Values estimated by a neural network (not simulated directly):

| Formula | Symmetry | System | Method | ΔEf [eV] |
|---|---|---|---|---|
| BeAl2S4 | Fd-3m | neutral sulfur vacancy (V(S)), S-rich conditions | ML-r²SCAN | 4.1 |
| Zn2SnSiP4 | I-4 | neutral Zn vacancy, Zn-rich | ML-r²SCAN | 3.4 |
| BaLu2S3O13 | Pnma | neutral Lu vacancy, Lu-rich | ML-r²SCAN | 15.4 |
| Sc2Ti14Ge7TeN32 | Cmcm | neutral N vacancy, N-rich | ML-r²SCAN | -0.2 |
| BiMg2O4 | C2/m | neutral bismuth vacancy (V(Bi)), Bi-rich conditions | ML-r²SCAN | 3.7 |
| CuHgPdRuSe4 | I-42m | neutral copper vacancy (V(Cu)), Cu-rich conditions | ML-r2SCAN+rVV10 | 0.7 |
| LiPtGeS2 | P21/c | neutral S vacancy, S-rich | ML-r²SCAN | 2.0 |
| Zr5S4 | I4/m | neutral S vacancy, S-rich | ML-r²SCAN | 4.2 |
| Sc4ZrN4 | I4/m | neutral N vacancy, N-rich | ML-r²SCAN | 4.5 |
| Ba3Rh4Si4 | I-43m | neutral rhodium vacancy (V(Rh)), Rh-rich conditions | ML-r²SCAN | 2.5 |
| Sr3CoRuO6 | C2/c | neutral strontium vacancy (V(Sr)), Sr-rich conditions | ML-r2SCAN+U | 5.6 |
| GeTe4PdS8O8 | Pmm2 | neutral tellurium vacancy (V(Te)), Te-rich conditions | ML-r2SCAN+rVV10 | 1.0 |
| Ba3Au8Ge3 | Pnnm | neutral germanium vacancy (V(Ge)), Ge-rich conditions | ML-r²SCAN | 0.8 |
| Sc7AlPdPt3O20 | P-1 | neutral oxygen vacancy (V(O)), O-rich conditions | ML-GGA-PBEsol | 2.4 |
| K2Nb3SbO11 | P-1 | neutral oxygen vacancy (V(O)), O-rich conditions | ML-r²SCAN | 3.2 |
| NaAl3 | Cmcm | neutral Na vacancy, Na-rich | ML-r²SCAN | 0.8 |
| Cu2VLa4 | I41/amd | neutral lanthanum vacancy (Vac(La)), La-rich conditions | ML-r²SCAN | 1.6 |
| tin monoxide (SnO) | I4/m | neutral tin vacancy (V(Sn)), Sn-rich conditions | ML-r²SCAN | 2.5 |
| Ba5Sr2Zn10Cu2Ir4 | R-3m | neutral Cu vacancy, Cu-rich | ML-r²SCAN | 0.7 |
| CuIrPdPtRh4 | Cmmm | neutral palladium vacancy (V(Pd)), Pd-rich conditions | ML-r²SCAN | 1.6 |
| YPdGa | Pnma | neutral Ga vacancy, Ga-rich | ML-r²SCAN | 2.0 |
| tantalum arsenide (TaAs) | P-6m2 | neutral tantalum vacancy (V(Ta)), Ta-rich conditions | ML-r²SCAN | 3.4 |
| BV3O9 | C2/c | neutral oxygen vacancy (Vac(O)), O-rich conditions | ML-r²SCAN | 2.8 |
| Ba3LaCl9 | P3m1 | neutral lanthanum vacancy (V(La)), La-rich conditions | ML-r²SCAN | 12.5 |